Surrogate-model predictions for real and hypothetical materials (not calculations).

Calculations on HgBeS₂ (space group I4̄2d, No. 122) with ML-r2SCAN + SOC yield a valence-band spin-splitting strength αv of 0.1392 eV Å.
Calculations on MgZn₂Se₃ (space group Imm2, No. 44) with ML-r2SCAN+rVV10 and r2SCAN yield a highest polar LO phonon frequency of 330 cm⁻¹.
With ML-r²SCAN, we obtain for Mg2ZnWN4 (space group Cmce) (at 300 K) a lattice thermal conductivity of 20.3 W/(m K).
Calculations on C₂O₂N₂Br₂ (space group P2₁2₁2₁, No. 19) with ML-r2SCAN + SOC yield a spin-splitting coefficient α for conduction electrons of 0.0784 eV Å.